Learned estimates of DFT results for known or invented materials

Calculations on SrHg2ZnSe4 (Cm) with ML-DD-r2SCANH with spin-orbit coupling yield a predicted band gap Eg of 1.36 eV. With ML-r2SCAN meta-GGA, we obtain for IrPt3Pb4 (P21/m) a plasma frequency of 4.40 eV.